the BaF$_{2}$ (111) [Fm$\bar{3}$m]/BaTiO$_{3}$ (110) [P4mm] interface was studied in ML-r²SCAN+rVV10 (remark: this method failed a lab check), where its work of separation equals 1.15 J/m².